Estimates for ideal, clean interfaces

Within ML-estimated r²SCAN+rVV10, a lithium(110)/Cr5B3(101) stack is found to have a work per unit area to separate the interface into two free surfaces of 2.67 J m⁻². Fm-3m Pt(111) on P213 RuGe(100) was studied in ML-estimated r²SCAN+rVV10 (remark: this method failed a lab check: work of separation), where its work per unit area to separate the interface into two free surfaces equals 3.51 J m⁻².